The numbers that follow are not calculations or measurements: all are machine-learned estimates of what the specified method would give. Some random noise has been added.

The entry for the (As_O–Hf_Be) defect complex in wurtzite BeO records the estimated HSE06 E_b (neutral pair from neutral constituents, positive = bound) as 4.54 eV.
Q: What is the estimated HSE06 E_bind for neutral pair from neutral constituents (positive if bound) for a pair made of Si incorporated on the O sublattice and Sr incorporated on the Hf sublattice in ordered Hf₀.₅Zr₀.₅O₂ (No. 7, an ordered alloy)? A: 3.41 eV.
Our estimated HSE06 estimate of the E$_{bind}$ (neutral pair from neutral constituents, positive = bound) for the Zn$_\text{i}$-V$_\text{Mg}$ associate in magnesium oxide MgO is 10.97 eV.
Question: For interstitial F next to interstitial Ni in zinc-blende GaSb (F-43m), what is the Eb for neutral pair from neutral constituents (> 0 is attractive) in estimated HSE06? Answer: about 0.6 eV.
Turning to a Ti(i)-S(O) pair in α-tin monoxide, the estimated HSE06 binding energy of the complex for neutral pair from neutral constituents (positive if bound) amounts to 0.1 eV.
The binding energy of the complex (positive means attraction) for neutral pair from neutral constituents obtained with estimated HSE06 for Mo at an interstitial site adjacent to F at an interstitial site in diamond (C) is 4.5 eV.
For a defect pair of an As vacancy and a Hf interstitial defect in zincblende BAs, we find the estimated HSE06 complex binding energy (> 0 is attractive) for neutral defects to be 4.77 eV.
Next is the hydrogen–nickel complex (H_O–Ni_i) in beta-Ga2O3, where estimated HSE06 puts the binding energy of the complex (neutral defects, energy released on pairing) at 2.33 eV.
Going by estimated HSE06, the complex binding energy (neutral pair from neutral constituents, isolated defects minus complex) for Na on La's site next to interstitial F in hexagonal La2O3 (P-3m1) should be about 0.8 eV.
With estimated HSE06, the pair binding energy (energy of the isolated neutral defects minus that of the neutral pair) for a complex of nickel on the W sublattice and one boron atom adsorbed on the sheet at nearest-neighbour separation in 1L-WSe2 is about 2.9 eV.
With exchange and correlation described by estimated HSE06, the binding energy (positive if they attract) (between neutral defects) for a Ta(i)-N(S) pair in cubic ZnS is 4.3 eV.
Note on a defect pair of an As atom occupying a C lattice site and a F atom occupying a C lattice site in 3C-SiC (#216): binding energy E_b (isolated defects minus complex) for neutral pair from neutral constituents with estimated HSE06 is about 1.1 eV.
The estimated HSE06 data give the binding energy of the complex for neutral pair from neutral constituents (positive = bound) for a pair made of As at the Ga position and interstitial Ag in beta-gallium sesquioxide (C2/m, no. 12) as 0.16 eV.
